Estimates from a network trained on simulations

With ML-r2SCAN+U, we obtain for PuLi2K2O5 (I4/m, no. 87) a shear modulus G of 31.6 GPa.
With ML-HSE, we obtain for Ga6Ni6Mg (Immm, no. 71) an estimated energy gap of 0.00 eV.